Machine-learning estimates, not calculations

ML-estimated HSE06 predicts that F on O's site next to Nb on Mg's site in MgO (Fm-3m) (remark: shallow levels aren't counted) has a (2+/+) charge transition level above the VBM of 4.77 eV.
ML-HSE06 gives a defect pair of Hf substituting for Zr and Fe substituting for Zr in monoclinic ZrO₂ (remark: shallow levels aren't counted) a (−/2−) charge transition level above the VBM of 3.36 eV.
ML-predicted HSE06 gives a defect pair of an interstitial Co atom and Ge substituting for Al in α-Al₂O₃ (remark: shallow levels aren't counted) a (2+/0) charge transition level above the VBM of 4.79 eV.
ML-predicted HSE06 predicts that a defect pair of an interstitial Na atom and a Si monovacancy in low quartz (SiO₂) (remark: shallow levels aren't counted) has a (0/−) charge transition level above the VBM of 2.73 eV.
ML-predicted HSE06 gives a defect pair of an interstitial Be atom and a S substitutional in diamond cubic Si (remark: shallow levels aren't counted) a (+/0) charge transition level above the VBM of 0.74 eV.
surrogate HSE06 predicts that a defect pair of Si substituting for Hf and Se substituting for O in baddeleyite-type HfO₂ (remark: shallow levels aren't counted) has a (6+/4+) charge transition level above the VBM of 0.68 eV.
surrogate HSE06 gives C on Ga's site next to F on N's site in wurtzite GaN (P63mc) (remark: shallow levels aren't counted) a (3+/+) charge transition level above the VBM of 1.98 eV.
surrogate HSE06 predicts that Al on N's site next to Hf on Al's site in wurtzite AlN (P63mc) (remark: shallow levels aren't counted) has a (2+/+) charge transition level above the VBM of 2.58 eV.
ML-HSE06 gives a defect pair of an interstitial Li atom and Nb substituting for Be in bromellite (BeO) (remark: shallow levels aren't counted) a (2−/3−) charge transition level above the VBM of 9.52 eV.
surrogate HSE06 gives a defect pair of Si substituting for B and S substituting for As in cubic BAs (remark: shallow levels aren't counted) a (2+/0) charge transition level above the VBM of 0.92 eV.
surrogate HSE06 gives a defect pair of a Mo monovacancy and Be substituting for Mo in 2H-MoS₂ (remark: shallow levels aren't counted) a (0/−) charge transition level above the VBM of 0.25 eV.
ML-HSE06 predicts that a defect pair of a Ga self-interstitial and an interstitial Be atom in β-Ga₂O₃ (remark: shallow levels aren't counted) has a (3+/+) charge transition level above the VBM of 3.68 eV.
ML-HSE06 gives a vacancy of Sc next to a vacancy of Sc in cubic Sc2O3 (Ia-3) (remark: shallow levels aren't counted) a (3−/4−) charge transition level above the VBM of 2.71 eV.
surrogate HSE06 gives a defect pair of Li substituting for Si and Hf substituting for Si in ZrSiO₄ (I4₁/amd) (remark: shallow levels aren't counted) a (−/3−) charge transition level above the VBM of 2.43 eV.
ML-HSE06 gives a defect pair of Pd substituting for Si and B substituting for Si in 4H-SiC (remark: shallow levels aren't counted) a (−/2−) charge transition level above the VBM of 1.61 eV.
surrogate HSE06 gives Cu on Zn's site next to Sc on Zn's site in wurtzite ZnO (P63mc) (remark: shallow levels aren't counted) a (+/0) charge transition level above the VBM of 2.23 eV.
ML-predicted HSE06 predicts that a defect pair of Si substituting for Ga and Na substituting for Zn in ZnGaInO₄ (P2/m) (modeled as an ordered alloy) (remark: shallow levels aren't counted) has a (+/0) charge transition level above the VBM of 0.18 eV.
estimated HSE06 gives a defect pair of Si substituting for B and Hf substituting for B in h-BN (remark: shallow levels aren't counted) a (0/−) charge transition level above the VBM of 4.53 eV.
surrogate HSE06 predicts that a defect pair of an interstitial Cl atom and a F substitutional in diamond (C) (remark: shallow levels aren't counted) has a (2+/+) charge transition level above the VBM of 0.76 eV.
ML-estimated HSE06 predicts that a defect pair of an interstitial Ni atom and Al substituting for Si in sinoite (Si₂N₂O) (remark: shallow levels aren't counted) has a (0/−) charge transition level above the VBM of 3.4 eV.
ML-estimated HSE06 predicts that a defect pair of Re substituting for W and Ga substituting for S in 2H-WS₂ (P6₃/mmc) (remark: shallow levels aren't counted) has a (0/−) charge transition level above the VBM of 0.9 eV.
estimated HSE06 predicts that a defect pair of an interstitial Cu atom and an Al monovacancy in zincblende AlAs (F4̄3m) (remark: shallow levels aren't counted) has a (0/−) charge transition level above the VBM of 0.69 eV.
ML-predicted HSE06 predicts that a defect pair of Ti substituting for Sn and K substituting for Sn in rutile SnO₂ (remark: shallow levels aren't counted) has a (+/0) charge transition level above the VBM of 0.53 eV.
estimated HSE06 predicts that a defect pair of Sc substituting for Ge and Mg substituting for Ge in tetragonal GeO₂ (remark: shallow levels aren't counted) has a (2−/3−) charge transition level above the VBM of 1.94 eV.
surrogate HSE06 predicts that Ni on Si's site next to interstitial F in zinc-blende SiGe (F-43m) (an ordered alloy) (remark: shallow levels aren't counted) has a (+/0) charge transition level above the VBM of 0.17 eV.
surrogate HSE06 predicts that a defect pair of an interstitial F atom and In substituting for W in 2H-WSe₂ (remark: shallow levels aren't counted) has a (−/2−) charge transition level above the VBM of 0.62 eV.
ML-estimated HSE06 predicts that a defect pair of Ta substituting for Ga and Mg substituting for Ga in zincblende GaAs (F4̄3m) (remark: shallow levels aren't counted) has a (+/0) charge transition level above the VBM of 0.87 eV.
estimated HSE06 predicts that a defect pair of La substituting for Hf and Ge substituting for Hf in ZrHfO₄ (Pc) (modeled as an ordered alloy) (remark: shallow levels aren't counted) has a (2+/+) charge transition level above the VBM of 0.42 eV.
surrogate HSE06 predicts that As on Al's site next to interstitial Na in rhombohedral LaAlO3 (R-3c) (remark: shallow levels aren't counted) has a (3+/+) charge transition level above the VBM of 3.21 eV.
estimated HSE06 gives a defect pair of Na substituting for Si and Mg substituting for Si in β-Si₃N₄ (P6₃/m) (remark: shallow levels aren't counted) a (0/−) charge transition level above the VBM of 1.25 eV.
ML-predicted HSE06 gives C on Ti's site next to S on O's site in rutile TiO2 (P42/mnm) (remark: shallow levels aren't counted) a (8+/6+) charge transition level above the VBM of 0.45 eV.
ML-HSE06 predicts that Ga on In's site next to P on O's site in bixbyite In2O3 (Ia-3) (remark: shallow levels aren't counted) has a (5+/3+) charge transition level above the VBM of 1.31 eV.